Estimates from a network trained on simulations for possibly hypothetical materials (not calculations):

- manganese titanium nitride (MnTi4N5) (Pm, No. 6): ML-r²SCAN bulk modulus B 252 GPa
- SrLaAlTcO6 (Pmma, No. 51): ML-r²SCAN bulk modulus B 191 GPa
- manganese platinum nitride (Mn7PtN2) (P4/mmm, No. 123): ML-r²SCAN bulk modulus B 137 GPa
- Rb3Al2Ga3Po2S6 (Cm, No. 8): ML-r2SCAN+rVV10 bulk modulus B 27.3 GPa
- magnesium nickel rhodium carbide (MgNiRh2C) (P4/mmm, No. 123): ML-r²SCAN bulk modulus B 205 GPa
- Y5Ir4Pd intermetallic (P4/mmm, No. 123): ML-r²SCAN bulk modulus B 129 GPa
- Ge2TaO6 (Pca21, No. 29): ML-r²SCAN bulk modulus B 82 GPa
- Ru4Pd2Mg7Zn2Bi3 (P4/mmm): ML-GGA-PBEsol bulk modulus B 92 GPa
- YMg2In intermetallic (F-43m, No. 216): ML-r²SCAN bulk modulus B 52 GPa
- Ru2FeCoB4 (Pmma): ML-r²SCAN bulk modulus B 296 GPa
- BaCaMg4Au6 intermetallic (P-6m2, No. 187): ML-r²SCAN bulk modulus B 63 GPa
- OPt4 (I4/m, No. 87): ML-r²SCAN bulk modulus B 230 GPa